Machine-learning estimates, not calculations

{"formula": "R3c BiAlO3(11-20) on Fm-3m MnS(100)", "xc": "ML-r2SCAN+rVV10", "ideal work of separation (W_sep) [J/m2]": 1.3}